Machine-learning estimates, not calculations

- Cmcm CaTi2O4(001) on P2/c ScNbO4(010): surrogate r2SCAN+rVV10 (remark: this method failed a lab check: work of separation) work of separation 1.64 J m-2
- cubic ScPtSb(110)/tetragonal MgF2(110) interface: surrogate r2SCAN+rVV10 work of separation 1.16 J m-2
- t-HfO2(101)/hexagonal GaS(0001) interface: surrogate r2SCAN+rVV10 work of separation 0.47 J m-2
- TiN(001) coating on orthorhombic perovskite-type LaGaO3(010): surrogate r2SCAN+rVV10 (remark: this method failed a lab check: a work of adhesion's change between two substrates) work of separation 2.96 J m-2
- tetragonal AgYTe2(101)/trigonal SrMg2Bi2(0001) interface: surrogate r2SCAN+rVV10 work of separation 0.57 J m-2
- Pm-3m SrZrO3(110) on I-42d CuGaTe2(110): surrogate r2SCAN+rVV10 work of separation 1.15 J m-2
- P63/mmc Dy(0001) on R-3m KDyS2(10-14): surrogate r2SCAN+rVV10 (remark: this method failed a lab check: work of separation) work of separation 1.22 J m-2
- hexagonal Zr5Si3(0001)/cubic Ba3SnO(111) interface: surrogate r2SCAN+rVV10 work of separation 2.18 J m-2
- hexagonal Zr5Si3(10-10)/cubic SrHg(110) interface: surrogate r2SCAN+rVV10 work of separation 2.08 J m-2
- Pm-3m LaCd(111) on P-3m1 CaMg2Sb2(0001): surrogate r2SCAN+rVV10 (remark: this method failed a lab check: work of separation) work of separation 1.2 J m-2
- hexagonal GaN(0001)A/6H SiC(0001)A interface: surrogate r2SCAN+rVV10 work of separation 4.28 J m-2
- sodalite-type Ca4Al6O13(100)/rhombohedral RbLaS2(10-14) interface: surrogate r2SCAN+rVV10 work of separation 1.03 J m-2